Machine-learning estimates, not calculations

α-quartz SiO2 (space group P3221), P on Si's site next to interstitial vanadium (V, which isn't a vacancy) by ML-HSE (remark: shallow levels aren't counted) → (2+/+) double donor level above the valence band 3.28 eV
diamond cubic Si, Cu$_{\mathrm{i}}$–Na$_{\mathrm{i}}$ complex by ML-HSE → binding energy E$_{b}$ for Cu$_{\mathrm{i}}^{0}$ + Na$_{\mathrm{i}}^{+}$ -> (Cu$_{\mathrm{i}}$–Na$_{\mathrm{i}}$)$^{+}$ (isolated defects minus complex) 0.18 eV
beta-Ga$_{2}$O$_{3}$ (space group C2/m), N$_{\mathrm{O}}$–Cu$_{\mathrm{i}}$ complex by surrogate HSE → binding energy E$_{b}$ for N$_{\mathrm{O}}^{2+}$ + Cu$_{\mathrm{i}}^{2+}$ -> (N$_{\mathrm{O}}$–Cu$_{\mathrm{i}}$)$^{4+}$ (isolated defects minus complex) -1.13 eV
BN (space group F-43m), Be on B's site next to Ta on B's site by surrogate HSE → binding energy E$_{b}$ for Be$_{\mathrm{B}}^{-}$ + Ta$_{\mathrm{B}}^{2+}$ -> (Be$_{\mathrm{B}}$–Ta$_{\mathrm{B}}$)$^{+}$ (isolated defects minus complex) 1.53 eV
CaF$_{2}$ (space group Fm$\bar{3}$m), K$_{\mathrm{Ca}}$–Si$_{\mathrm{F}}$ complex by ML-HSE (remark: shallow levels aren't counted) → (2-/3-) triple acceptor level above the valence band 7.23 eV
wurtzite ZnO (space group P63mc), C on O's site next to F on O's site by ML-predicted HSE → binding energy E$_{b}$ for C$_{\mathrm{O}}^{0}$ + F$_{\mathrm{O}}^{+}$ -> (C$_{\mathrm{O}}$–F$_{\mathrm{O}}$)$^{+}$ (isolated defects minus complex) 0.12 eV
anatase TiO$_{2}$, yttrium hopping between interstitial positions, q=+3 by estimated HSE → migration barrier 1.3 eV
HfO$_{2}$ (space group Pca2$_{1}$), Ca$_{\mathrm{Hf}}$–La$_{\mathrm{Hf}}$ complex by ML-predicted HSE (remark: shallow levels aren't counted) → (-/3-) transition level above the valence band 1.49 eV
LiTaO3 (space group R3c), In migration by the interstitial mechanism, rhombohedral, charge +3 by ML-predicted HSE → migration barrier 2.36 eV
4H-SiC (space group P6$_{3}$mc), Sc$_{\mathrm{C}}$–Sc$_{\mathrm{Si}}$ complex by ML-predicted HSE (remark: shallow levels aren't counted) → (0/-) acceptor level above the valence band 1.87 eV
zinc blende CdTe, C$_{\mathrm{Te}}$–F$_{\mathrm{Te}}$ complex by ML-predicted HSE → binding energy E$_{b}$ for E$_{F}$ at the CBM (isolated defects minus complex) 0.61 eV
ZrO2 (space group P42/nmc), S migration by the interstitial mechanism, tetragonal, charge +2 by ML-estimated r²SCAN → migration barrier 1.36 eV
InP (space group F-43m), S migration by the interstitial mechanism, zinc-blende, charge +2 by ML-HSE → migration barrier 1.3 eV
zinc-blende GaP (space group F-43m), Mg on Ga's site next to a vacancy of P by surrogate HSE (remark: shallow levels aren't counted) → (-/2-) double acceptor level above the valence band 1.62 eV
C (space group Fd$\bar{3}$m), P$_{\mathrm{C}}$–Be$_{\mathrm{i}}$ complex by estimated HSE → binding energy E$_{b}$ for neutral pair from neutral constituents (isolated defects minus complex) 0.84 eV
alpha-quartz GeO2 (space group P3121), interstitial Fe next to interstitial H by ML-predicted HSE → binding energy E$_{b}$ for Fermi level at the host's own trapped hole's level (isolated defects minus complex) -1.21 eV
cubic In$_{2}$O$_{3}$, V$_{\mathrm{O}}$–Cu$_{\mathrm{i}}$ complex by surrogate HSE (remark: shallow levels aren't counted) → (4+/3+) transition level above the valence band 0.65 eV
theta-Al$_{2}$O$_{3}$, Ag$_{\mathrm{Al}}$–V$_{\mathrm{O}}$ complex by ML-estimated HSE → binding energy E$_{b}$ for Ag$_{\mathrm{Al}}^{2-}$ + V$_{\mathrm{O}}^{2+}$ -> (Ag$_{\mathrm{Al}}$–V$_{\mathrm{O}}$)$^{0}$ (isolated defects minus complex) 3.7 eV
Si$_{2}$N$_{2}$O (space group Cmc2$_{1}$), C$_{\mathrm{N}}$–Fe$_{\mathrm{i}}$ complex by ML-estimated HSE → binding energy E$_{b}$ for C$_{\mathrm{N}}^{0}$ + Fe$_{\mathrm{i}}^{2+}$ -> (C$_{\mathrm{N}}$–Fe$_{\mathrm{i}}$)$^{2+}$ (isolated defects minus complex) 0.75 eV
HfZrO4 (space group Pc), Fe on Zr's site next to Li on Hf's site, an ordered alloy by estimated HSE → binding energy E$_{b}$ for neutral pair from neutral constituents (isolated defects minus complex) 0.68 eV
zircon-type ZrSiO$_{4}$, Se$_{\mathrm{O}}$–V$_{\mathrm{Zr}}$ complex by ML-predicted HSE → binding energy E$_{b}$ for E$_{F}$ at the VBM (isolated defects minus complex) 4.14 eV
ZnTe (space group F-43m), K on Zn's site next to Sr on Zn's site by ML-predicted HSE (remark: shallow levels aren't counted) → (+/0) donor level above the valence band 0.13 eV
α-SnO (space group P4/nmm), Al$_{\mathrm{Sn}}$–Y$_{\mathrm{Sn}}$ complex by ML-HSE (remark: shallow levels aren't counted) → (+/0) donor level above the valence band 0.08 eV
bixbyite Sc$_{2}$O$_{3}$, silver hopping between interstitial positions, q=0 by estimated r²SCAN → migration barrier 1.17 eV
rhombohedral perovskite LaAlO$_{3}$, Ga$_{\mathrm{Al}}$–Mo$_{\mathrm{Al}}$ complex by estimated HSE → binding energy E$_{b}$ for E$_{F}$ at midgap (isolated defects minus complex) 0.05 eV
wurtzite BeO, V$_{\mathrm{O}}$-mediated S$_{\mathrm{O}}$ diffusion, q=0 by ML-estimated HSE → migration barrier 5.18 eV
rock-salt titanium mononitride, vacancy-assisted diffusion of substitutional Au on N sites by ML-estimated r²SCAN → migration barrier 4.07 eV
bulk 2H-MoS$_{2}$, antimony hopping between interstitial positions, q=+1 by ML-estimated HSE → migration barrier 0.81 eV
hexagonal GaN, N$_{\mathrm{Ga}}$–K$_{\mathrm{i}}$ complex by ML-estimated HSE → binding energy E$_{b}$ for N$_{\mathrm{Ga}}^{2+}$ + K$_{\mathrm{i}}^{+}$ -> (N$_{\mathrm{Ga}}$–K$_{\mathrm{i}}$)$^{3+}$ (isolated defects minus complex) -0.41 eV
zinc blende Si$_{0.5}$Ge$_{0.5}$ (space group F$\bar{4}$3m), Co$_{\mathrm{i}}$–Cu$_{\mathrm{i}}$ complex, alloy in an ordered configuration by ML-HSE → binding energy E$_{b}$ for Co$_{\mathrm{i}}^{+}$ + Cu$_{\mathrm{i}}^{-}$ -> (Co$_{\mathrm{i}}$–Cu$_{\mathrm{i}}$)$^{0}$ (isolated defects minus complex) 0.81 eV
cuprite Cu$_{2}$O, nickel hopping between interstitial positions, q=+3 by ML-predicted r²SCAN → migration barrier 0.77 eV
ZnS (space group F-43m), Zr migration by the interstitial mechanism, zinc-blende, charge +1 by ML-r²SCAN → migration barrier 1.34 eV